Machine-learning estimates, not calculations

## c-Si, nearest-neighbor Cu$_{i}$–Au$_{Si}$ pair
surrogate DFT-HSE06 results
remark: shallow levels aren't counted
transition level ε(0/−) measured from the VBM: 0.74 eV

## 2H-MoS$_{2}$ (#194), nearest-neighbor Be$_{i}$–Re$_{Mo}$ pair
ML-predicted DFT-HSE06 results
pairing energy for Re$_{Mo}^{0}$ + Be$_{i}^{0}$ ⇌ (Re$_{Mo}$–Be$_{i}$)$^{0}$ (energy released on pairing): 0.24 eV

## hexagonal La2O3 (P-3m1), W on La's site next to interstitial Be
estimated DFT-HSE06 results
pairing energy for W$_{La}^{2+}$ + Be$_{i}^{2+}$ ⇌ (W$_{La}$–Be$_{i}$)$^{4+}$ (energy released on pairing): 0.02 eV

## beta-Si$_{3}$N$_{4}$ (#176), nearest-neighbor Na$_{Si}$–Al$_{Si}$ pair
ML-predicted DFT-HSE06 results
pairing energy for Al$_{Si}^{-}$ + Na$_{Si}^{-}$ ⇌ (Al$_{Si}$–Na$_{Si}$)$^{2-}$ (energy released on pairing): -0.17 eV

## wurtzite GaN (#186), nearest-neighbor La$_{Ga}$–Al$_{Ga}$ pair
ML-DFT-HSE06 results
pairing energy for Fermi energy at the valence band edge (energy released on pairing): 0.1 eV

## wurtzite ZnO (P63mc), C on O's site next to a vacancy of Zn
estimated DFT-HSE06 results
remark: shallow levels aren't counted
transition level ε(0/2−) measured from the VBM: 2.51 eV

## bulk 2H-WS$_{2}$, migration of the Cd interstitial, neutral charge state
surrogate DFT-r2SCAN results
migration barrier: 1.15 eV

## 4H-SiC, nearest-neighbor Sc$_{Si}$–Ge$_{C}$ pair
surrogate DFT-HSE06 results
pairing energy for Fermi energy at mid-gap (energy released on pairing): -0.27 eV

## Al2O3 (R-3c), W migration by the interstitial mechanism, corundum, charge 0
ML-estimated DFT-HSE06 results
migration barrier: 2.62 eV

## HfZrO$_{4}$ (#7), nearest-neighbor Ti$_{Zr}$–As$_{O}$ pair, ordered arrangement of the alloy atoms
ML-DFT-HSE06 results
pairing energy for As$_{O}^{-}$ + Ti$_{Zr}^{2-}$ ⇌ (As$_{O}$–Ti$_{Zr}$)$^{3-}$ (energy released on pairing): 0.05 eV

## tetragonal ZrO$_{2}$, migration of the Pt interstitial, 1+ charge state
estimated DFT-r2SCAN results
migration barrier: 1.34 eV

## α-quartz GeO$_{2}$, migration of the Se interstitial, 1+ charge state
ML-DFT-r2SCAN results
migration barrier: 0.87 eV

## α-quartz SiO$_{2}$, nearest-neighbor C$_{i}$–Mg$_{Si}$ pair
ML-DFT-HSE06 results
remark: shallow levels aren't counted
transition level ε(−/2−) measured from the VBM: 6.21 eV

## diamond-cubic Ge (Fd-3m), Au on Ge's site next to Ga on Ge's site
ML-DFT-HSE06 results
pairing energy for Au$_{Ge}^{0}$ + Ga$_{Ge}^{-}$ + 2 h⁺ ⇌ (Au$_{Ge}$–Ga$_{Ge}$)$^{+}$ (energy released on pairing): 0.51 eV

## rutile SnO$_{2}$, migration of the As interstitial, 1+ charge state
ML-estimated DFT-r2SCAN results
migration barrier: 0.61 eV

## ZnTe (F-43m), C on Te's site next to Ti on Zn's site
ML-DFT-HSE06 results
remark: shallow levels aren't counted
transition level ε(0/−) measured from the VBM: 1.08 eV

## monoclinic HfO$_{2}$, nearest-neighbor Cr$_{i}$–Fe$_{Hf}$ pair
ML-predicted DFT-HSE06 results
remark: shallow levels aren't counted
transition level ε(2+/+) measured from the VBM: 2.1 eV

## zinc-blende GaP, nearest-neighbor Cu$_{i}$–V$_{P}$ pair
ML-predicted DFT-HSE06 results
pairing energy for V$_{P}^{+}$ + Cu$_{i}^{+}$ ⇌ (V$_{P}$–Cu$_{i}$)$^{2+}$ (energy released on pairing): 0.79 eV

## zinc-blende InP (F-43m), Ni on In's site next to Zn on In's site
ML-estimated DFT-HSE06 results
remark: shallow levels aren't counted
transition level ε(−/2−) measured from the VBM: 0.64 eV

## bixbyite In$_{2}$O$_{3}$, nearest-neighbor V$_{O}$–Be$_{In}$ pair
ML-DFT-HSE06 results
pairing energy for Be$_{In}^{-}$ + V$_{O}^{2+}$ ⇌ (Be$_{In}$–V$_{O}$)$^{+}$ (energy released on pairing): 1.74 eV

## cubic BAs (#216), nearest-neighbor N$_{As}$–Be$_{B}$ pair
estimated DFT-HSE06 results
pairing energy for Be$_{B}^{-}$ + N$_{As}^{0}$ ⇌ (Be$_{B}$–N$_{As}$)$^{-}$ (energy released on pairing): 0.97 eV

## bixbyite Y$_{2}$O$_{3}$, nearest-neighbor H$_{i}$–Te$_{O}$ pair
ML-DFT-HSE06 results
pairing energy for Te$_{O}^{0}$ + H$_{i}^{-}$ ⇌ (Te$_{O}$–H$_{i}$)$^{-}$ (energy released on pairing): 0.39 eV

## C (Fd-3m), Pd on C's site next to S on C's site
ML-estimated DFT-HSE06 results
pairing energy for Fermi energy at the conduction band edge (energy released on pairing): 3.25 eV

## zinc-blende ZnS, migration of the Al interstitial, 1+ charge state
estimated DFT-r2SCAN results
migration barrier: 1.1 eV